Surrogate-model predictions:

ML-r2SCAN run on ZrZnAl2 in P4/mmm, (221) surface finished: work function = 4.1 eV
ML-r2SCAN run on tetragonal BaErIr₂ in #123, (201) surface plane finished: work function = 2.5 eV
ML-r2SCAN run on La2ScCu in P4mm, (101) surface finished: work function = 3.0 eV
ML-r2SCAN run on tetragonal Al₃BiCTe in #139, (101) surface plane finished: work function = 4.6 eV